Neural-network predictions for real and hypothetical materials.

When the AlRuSb (010) surface (Cmce) is calculated with ML-r2SCAN+rVV10, the work function Φ is 4.63 eV.

When the C2Y2Zn (103) surface (I4/mmm) is calculated with ML-r2SCAN+rVV10, the work function Φ is 3.31 eV.

When the (110) surface of Co6BiAl5 (Cmmm) is calculated with ML-r2SCAN, the work function Φ is 4.45 eV.

We ran ML-r2SCAN on the (11-20) surface of TiNi6Sn6Ge2Mo (R3m) and found that its work function Φ is 4.52 eV.